{"formula": "Mo3Ge2(151) surface", "sg": "Cmme, #67", "xc": "an ML model of the study of adsorption in HSE06 (starting from r2SCAN's structures)", "adsorption energy of OH by HSE06 [eV]": -0.94}
{"formula": "ScPdCuZn", "sg": "F-43m, #216", "xc": "ML-DFT-r2SCAN", "energy of formation [eV per atom]": -0.50}
{"formula": "Y2In on top of β-Ga2O3 (100)", "xc": "ML-r2SCAN with HSE06 band edges", "remark": "this method failed a lab check", "electron barrier [eV]": 0.06}
{"formula": "P-3m1 CaMg2N2 (0001) on C2/c MgGeO3 (110)", "xc": "ML-r2SCAN+rVV10", "remark": "this method failed a lab check", "work of separation [J/m²]": 1.02}
{"formula": "Ac2Zr2O7", "sg": "C2/m, #12", "case": "Zr_Ac, in the growth that favours it most", "xc": "ML-r2SCAN with HSE06 band edges", "remark": "further charges may be stable", "formation energy with Fermi level in mid gap [eV]": -0.80}
{"formula": "La6IrAg5", "sg": "Cmmm", "xc": "ML-DFT-PBEsol", "resistivity at 300 K [μΩ cm]": 60}
{"formula": "(ZnO)0.658(In2O3)0.268(Al2O3)0.074 glass", "xc": "ML-r2SCAN+rVV10", "remark": "a learned potential made the glass", "Young's modulus [GPa]": 102}
{"formula": "CaAg2(CO3)2", "sg": "P-3, #147", "xc": "ML-DFT-HSE06", "estimated band gap [eV]": 3.78}
{"formula": "TiNb3Pt4", "sg": "P3m1, #156", "xc": "ML-DFT-PBEsol", "resistivity at 300 K [μΩ cm]": 33.0}
{"formula": "Si0.81Mg0.1Sr0.09O1.45N0.24 glass", "xc": "an ML model of a learned potential", "density [g/cm³]": 2.64}
{"formula": "(SiO2)0.75(Al2O3)0.188(Y2O3)0.063 glass", "xc": "ML-DFT-HSE06", "remark": "a learned potential made the glass", "estimated gap with tail states [eV]": 5.82}
{"formula": "CaScSn2Se5", "sg": "R-3m", "xc": "ML-r2SCAN+rVV10", "shear modulus [GPa]": 17.3}
{"formula": "Ir(111) on NaTaO3(010) (orthorhombic perovskite structure)", "xc": "ML-r2SCAN+rVV10 with HSE06 band edges", "electron barrier [eV]": 0.99}
{"formula": "(Al2O3)0.317(Y2O3)0.258(SiO2)0.333(Sc2O3)0.092 glass", "xc": "ML-DFT-HSE06", "remark": "a learned potential made the glass", "estimated gap with tail states [eV]": 5.51}
{"formula": "YPdP", "sg": "P63/mmc", "case": "(0001) surface", "xc": "ML-DFT-r2SCAN", "work function [eV]": 2.35}
{"formula": "P6_3/mmc Cd (0001)/F-43m AlP (110) Schottky contact", "xc": "ML-r2SCAN+rVV10 with HSE06 band edges", "remark": "this method failed a lab check", "electron barrier [eV]": 0.83}
{"formula": "LiBiMg7Sn3O16", "sg": "P1, #1", "xc": "ML-r2SCANh", "estimated band gap [eV]": 3.39}
{"formula": "RhPt4Zn5", "sg": "P4/mmm, #123", "xc": "ML-DFT-r2SCAN", "bulk modulus [GPa]": 199}
{"formula": "P6_3/mmc Hf2S (0001) on P6_3/mmc Hf (0001)", "xc": "ML-r2SCAN+rVV10", "remark": "this method failed a lab check", "work of separation [J/m²]": 4.14}
{"formula": "Rb2ZnNiF6(111) surface", "sg": "Ibca, #73", "case": "from the bulk band edges", "xc": "ML-DFT-HSE06", "ionization potential [eV]": 7.09}
{"formula": "(SiO2)0.732(Al2O3)0.093(ZrO2)0.175 glass", "xc": "ML-r2SCAN+rVV10", "remark": "a learned potential made the glass", "Young's modulus [GPa]": 74}
{"formula": "Mo3GaSn5(201) surface", "sg": "C2, #5", "xc": "ML-DFT-r2SCAN", "work function [eV]": 4.33}
{"formula": "Na2Ge2Si2O9", "sg": "Pbcn, #60", "xc": "ML-DFT-r2SCAN", "estimated band gap [eV]": 4.49}
{"formula": "solid solution of rhodium in copper at a temperature of 500 K", "xc": "ML-DFT-r2SCAN", "free energy of segregation to grain boundaries [eV]": -0.13}